Rough figures, taken from calculations and perturbed at random

- monoclinic HfO2, nearest-neighbor pair of N substituting for O and C in place of one O atom: approximate HSE06 (remark: a level of C_O–N_O may be missing) thermodynamic +1/-3 level above the valence band 2.91 eV
- sapphire (Al2O3), substitutional iron on the aluminum sublattice: approximate HSE06 transition level above valence band (-1/-2) 7.39 eV